Estimated by a model fitted to DFT

compound	functional	remark	W_sep [J/m2]
Pnma FeB(210) on R3m NiS(11-20)	estimated r²SCAN+rVV10	-	1.98
Pm-3m SrHg(100) on I-4 ZnIn2Se4(100)	estimated r²SCAN+rVV10	this method failed a lab check: work of separation	1.8
R-3m PdCoO2(01-12) on Im-3m Mo(110)	estimated r²SCAN+rVV10	-	3.81
Co2MnSi (111) [Fm-3m]/Fe (100) [Im-3m] stack	estimated r²SCAN+rVV10	-	4.56